Properties predicted by machine learning for known or invented materials (not first-principles results):

Co1 Na1 Si4 [I-4m2] / ML-r²SCAN / shear modulus G 54 GPa
Rb3 Sc3 Se2 Te4 [R-3m], antisite Se on the Sc sublattice, growth conditions giving the lowest defect formation energy / ML-r2SCAN+rVV10 with HSE06 band edges (remark: further charges may be stable) / defect formation enthalpy with the Fermi energy at midgap 1.96 eV
Co1 Fe2 Mn2 [I4/mmm], (001)-oriented surface / ML-r²SCAN / surface energy σ 2.16 J m-2
Ag1 F5 O4 W2 [I-42m] / ML-HSE06+D3 / predicted VBM–CBM gap 3.83 eV
titanium tellurium oxide glass (Ti0.82Te0.18O2) / ML-r²SCAN (remark: a learned potential made the glass) / static relative permittivity 28.7
amorphous Ni67H23Mo10 at 2.274 g/cm³ / ML-r2SCAN+rVV10 (remark: a learned potential made the glass) / formation energy per atom (E_form) 0.22 eV/atom
Ni2 S4 Sr1 [P21/m] / ML-r2SCAN+rVV10 / electron band mass 0.93 m_e
(Sc,Ce)O_x-inserted amorphous SiO2/HfO2 (inserted cations: 75% Sc, 25% Ce) / ML-r²SCAN (remark: a learned potential made the glass; this method failed a lab check; the HfO2 is largely crystalline) / ΔV_T -0.304 V